{"compound": "orthorhombic C2H8B2F6LiScO", "space_group": "Cmcm", "method": "ML-r²SCAN+rVV10 and r²SCAN", "effective longitudinal optical phonon frequency [meV]": 57.6}
{"compound": "Ag3TiF7", "space_group": "Cm", "method": "ML-DFT (r2SCAN)", "effective longitudinal optical phonon frequency [meV]": 35.0}
{"compound": "monoclinic AlTa(PO4)2(SeO4)", "space_group": "Cc", "method": "ML-DFT (r2SCAN)", "effective longitudinal optical phonon frequency [meV]": 78.5}
{"compound": "monoclinic Ca3YN3", "space_group": "P2_1/c", "method": "ML-DFT (r2SCAN)", "effective longitudinal optical phonon frequency [meV]": 55.9}